Within ML-r2SCAN meta-GGA, paired P-on-Nb and Nb-on-P antisites in Nb₂CP MAX phase (charge: 0) is found to have an energy to exchange two nearby atoms of 8.2 eV.

Within ML-r2SCAN meta-GGA, paired Nb-on-Li and Li-on-Nb antisites in orthorhombic LiNbSeS in Pnma (charge: 0) is found to have an energy to exchange two nearby atoms of 4.0 eV.

Within ML-r2SCAN meta-GGA, paired Y-on-Rh and Rh-on-Y antisites in tetragonal Y₃Rh₄Zn in P4/mmm (charge: 0) is found to have an energy to exchange two nearby atoms of 2.8 eV.

Within ML-r2SCAN meta-GGA, Ti and N on each other's sites in Ti6Ga2N in P-3m1 (charge: 0) is found to have an energy to exchange two nearby atoms of 5.8 eV.

Within ML-r2SCAN meta-GGA, paired S-on-Nb and Nb-on-S antisites in orthorhombic Nb₃S₂ in Aem2 (charge: 0) is found to have an energy to exchange two nearby atoms of 4.6 eV.

B and Ni on each other's sites in YNi2B2N in I4/mmm (charge: 0) was studied in ML-r2SCAN meta-GGA, where its energy to exchange two nearby atoms equals 2.5 eV.

Paired Sn-on-Y and Y-on-Sn antisites in monoclinic Y₂SnTe₄ in C2/m (charge: 0) was studied in ML-r2SCAN+rVV10, where its energy to exchange two nearby atoms equals 0.5 eV.

Paired Mn-on-Rh and Rh-on-Mn antisites in tetragonal Y₂MnRh₃Ge₄ in P-4m2 (charge: 0) was studied in ML-r2SCAN meta-GGA, where its energy to exchange two nearby atoms equals 0.2 eV.